Task: estimate the ML-DFT (r2SCAN) result for Co1 O9 Sb2 Sr3 (P-3m1, trigonal).
Answer: minimum principal-axis bare plasma energy ħω_p,min 0.97 eV

Q: What does ML-DFT (r2SCAN) give for Ag3 Be2 Ga6 Mg3 Np3 (R3m, rhombohedral)?
A: The minimum principal-axis bare plasma energy ħω_p,min is 1.78 eV.

Q: What does ML-r²SCAN+rVV10 give for Y4BiAs3 (P63/mmc)?
A: The minimum principal-axis bare plasma energy ħω_p,min is 1.01 eV.

Task: estimate the ML-DFT (r2SCAN) result for Co3 Ga2 Ge2 (R-3m, rhombohedral).
Answer: minimum principal-axis bare plasma energy ħω_p,min 2.62 eV

Q: What does ML-DFT (r2SCAN) give for Sr6Mg3Fe3Sn9Rh13 (P-4m2)?
A: The minimum principal-axis bare plasma energy ħω_p,min is 1.64 eV.

Task: estimate the ML-DFT (r2SCAN) result for Al5 Rh4 W1 (P4/mmm, tetragonal).
Answer: minimum principal-axis bare plasma energy ħω_p,min 3.67 eV

Task: estimate the ML-DFT (r2SCAN) result for Cu2 La4 Rh1 Si1 (R-3m, rhombohedral).
Answer: minimum principal-axis bare plasma energy ħω_p,min 2.74 eV

Task: estimate the ML-DFT (r2SCAN) result for In5 Pt1 Y3 (Cmmm, orthorhombic).
Answer: minimum principal-axis bare plasma energy ħω_p,min 2.19 eV

Q: What does ML-DFT (r2SCAN) give for Mg2 Y8 Zn1 (Imm2, orthorhombic)?
A: The minimum principal-axis bare plasma energy ħω_p,min is 1.28 eV.

Q: What does ML-DFT (r2SCAN) give for Nd2Co5B4 (C2/m)?
A: The minimum principal-axis bare plasma energy ħω_p,min is 1.98 eV.

Q: What does ML-r²SCAN+rVV10 give for Ge4 Ir1 Se1 Te2 (P2/m, monoclinic)?
A: The minimum principal-axis bare plasma energy ħω_p,min is 2.97 eV.

Q: What does ML-DFT (r2SCAN) give for Be1 Ge1 Sr1 (P6_3/mmc, hexagonal)?
A: The minimum principal-axis bare plasma energy ħω_p,min is 1.09 eV.